Calculated results with some random noise added

When the Nb-on-Hf substitution immediately neighbouring a single N interstitial in monoclinic HfO2 is calculated with approximate HSE06 (remark: Nb_Hf–N_i can rearrange into a lower defect; N_i(-3) can rearrange into a lower defect; the host may rearrange around N_i(-3); N_i can rearrange into a lower defect), the energy gain upon Nb_Hf(-1) + N_i(-3) → Nb_Hf–N_i(-4) is -0.12 eV.